## rhombohedral RuFrF6 [R-3m]
ML-r2SCAN meta-GGA results
formation energy from the elements: -2.40 eV atom⁻¹

## orthorhombic Sc6Ge [Amm2]
ML-r2SCAN meta-GGA results
formation energy from the elements: -0.27 eV atom⁻¹